Formula  Space group  Functional  Result
La6CoCa2  No. 2  ML-r²SCAN+rVV10  spin polarization of the current 4 %
La2RhAuSr  No. 11  ML-r2SCAN  ε_2 at 0.75 eV excluding the intraband (Drude) term 42.4
SrScRu2Ge2  No. 123  ML-r2SCAN  reflectivity at the dip 39.5 %
ZnMnSn2O6  No. 146  ML-r²SCAN+U  vibrational free energy at 600 K -53 meV/atom
ErNi4Ge  No. 65  ML-r2SCAN  ε_2 at 0.5 eV excluding the intraband (Drude) term 92
Co4Ge3  No. 139  ML-r2SCAN  electron spin polarisation at ε_F -15 %
Hg3La3ScSn8  No. 166  ML-r²SCAN+rVV10  average interband ε₂ between 800 and 2500 nm 50.0
TaSbRhPt  No. 47  ML-r2SCAN  modulus of elasticity 140 GPa
In15IrP15AsO64  No. 1  ML-r2SCAN  atomic volume 12.0 Å³ per atom
Ta2InC  No. 160  ML-r2SCAN  reflectivity at the dip 44.0 %
Ba4Sc3Ga12Ir  No. 123  ML-r2SCAN  reflectivity at the dip 50.4 %
KZn4SbO7  No. 186  ML-r²SCAN + spin-orbit coupling  valence-band spin-splitting energy 0.03 meV